Surrogate-model predictions

BiInO3(100) [Pna21] on an AlInAs2(112) [P-4m2] [zincblende (110)] substrate; ML-estimated r2SCAN+rVV10; work of separation (WoS): 1.6 J m⁻²
Cu3Au(111) [Pm-3m] on a Na3Sb(0001) [P63/mmc] substrate; ML-estimated r2SCAN+rVV10 (remark: this method failed a lab check: work of separation); work of separation (WoS): 0.9 J m⁻²
Al(100) [Fm-3m] on a Zn2V2O7(110) [C2/m] substrate; ML-estimated r2SCAN+rVV10 (remark: this method failed a lab check: work of separation); work of separation (WoS): 1.2 J m⁻²
Ru(0001) on B-terminated aluminium diboride-type MgB2(0001); ML-estimated r2SCAN+rVV10 (remark: this method has passed no lab check, and failed one on pairs that react); interfacial cleavage energy: 5.7 J m⁻²
NaAlF4(010) [Cmcm] on a MgTi2O5(001) [Cmcm] substrate; ML-estimated r2SCAN+rVV10; work of separation (WoS): 0.8 J m⁻²
ScAs(100) [Fm-3m] on a Na3Sb(0001) [P63/mmc] substrate; ML-estimated r2SCAN+rVV10 (remark: this method failed a lab check: work of separation); work of separation (WoS): 0.4 J m⁻²
Ni(001) on TiO2(101) (rutile type); ML-estimated r2SCAN+rVV10 (remark: this method failed a lab check: a work of adhesion's change between two substrates); interfacial cleavage energy: 1.7 J m⁻²
Pd(111) on X1 oxyorthosilicate-type La2SiO5(−101); ML-estimated r2SCAN+rVV10 (remark: this method failed a lab check: a work of adhesion's change between two substrates); interfacial cleavage energy: 1.2 J m⁻²